compound  symmetry  case  method  remark  result
a-Ga42Si30Se20S8 (at.%)  -  -  ML-r2SCAN+D3  a learned potential made the glass  estimated Eg (without band tails) 1.74 eV
a-Sb47B53 (at.%)  -  -  ML-r2SCAN+rVV10  a learned potential made the glass  formation energy E_f 0.21 eV per atom
Li2La7ZnGeTe5  Cm  -  ML-r2SCAN+rVV10  -  average linear thermal expansion coefficient at 300 K 11.5 ppm/°C
Zr3CS2  Immm  Vac_Zr^0 defect, Zr-rich  ML-r2SCAN meta-GGA  -  ΔEf 2.31 eV
a-(HfO2)0.455(Al2O3)0.198(PbO)0.347  -  -  ML-r2SCAN+rVV10  a learned potential made the glass  Young's modulus E 84 GPa
TaSn2 on Ga2AsSb(001)  -  -  ML-r2SCAN meta-GGA  -  specific interface energy γi 0.77 J m-2
bilayer of CuGeTe3  -  -  ML-r2SCAN+rVV10  this method failed a lab check  work of separation W_sep 0.336 J m-2
β-AlGa0.75In0.25O3/β-Al0.25In0.25Ga1.5O3 heterojunction (substrate: β-In0.25Ga1.75O3(010))  -  -  an ML model of a dielectric-dependent hybrid with spin–orbit coupling  this method failed a lab check  CBO (β-Al0.25In0.25Ga1.5O3 relative to β-AlIn0.25Ga0.75O3) -0.60 eV
ordered ZnTe0.5S0.5  P3m1  As_S defect  ML-r2SCAN+rVV10 with HSE06 band edges  further charges may be stable  (-1/0) thermodynamic transition level above the valence band edge 0.08 eV
O-terminated diamond (110)–NbNi3 interface  -  -  ML-r2SCAN meta-GGA  -  specific interface energy γi -0.48 J m-2
F-terminated diamond (001)–Hf2Ni interface  -  -  ML-r2SCAN meta-GGA  -  specific interface energy γi -2.16 J m-2
bilayer of CaB2N2H10  -  -  ML-r2SCAN+rVV10  this method failed a lab check  work of separation W_sep 0.277 J m-2
CdS (0001)–Hf2Pd interface  -  -  ML-r2SCAN meta-GGA  -  specific interface energy γi -0.64 J m-2
TiMoCu intermetallic  P4/nmm  -  ML-r2SCAN meta-GGA  -  incompressibility 182 GPa
amorphous Co72B25W3  -  -  ML-r2SCAN meta-GGA  a learned potential made the glass  material density 8.79 g/cm3
a-Ge28Si14Se58 (at.%)  -  -  an ML model of a learned potential  -  mass density ρm 4.01 g/cm3
tetragonal Nb5Se4 (100)/orthorhombic SiSe2 (100) stack  -  -  ML-r2SCAN+rVV10  this method failed a lab check  W_sep 0.17 J m-2
chromium zinc boride Cr2ZnB2  Cmmm  (101) surface  ML-r2SCAN meta-GGA  -  surface formation energy 2.14 J m-2
tantalum ruthenium sulfide TaRuS4  Amm2  Vac_Ta^0 defect, Ta-rich  ML-r2SCAN meta-GGA  -  ΔEf 6.09 eV
a-HfO2 with a FeSi3 metal gate  -  -  ML-r2SCAN meta-GGA  a learned potential made the glass  unrelaxed work of separation 1.64 J m-2
sodium copper molybdenum oxide Na15CuMo8O32  R-3m  (01-15) surface, from the bulk band edges  ML-HSE06 hybrid DFT  -  ionization potential (IP) 5.19 eV
I4/mmm PbF4(001) on F-43m InSb(110)  -  -  ML-r2SCAN+rVV10  this method failed a lab check  W_sep 2.31 J m-2
barium calcium aluminum arsenide Ba2CaAl2As4  C2/m  La_Ca defect, in the growth that favours it most  ML-r2SCAN+rVV10 with HSE06 band edges  further charges may be stable  formation energy for EF in the middle of the band gap -0.03 eV
nickel copper antimonide Ni6CuSb5  C2/m  -  ML-r2SCAN+rVV10  -  unscreened plasma frequency 4.86 eV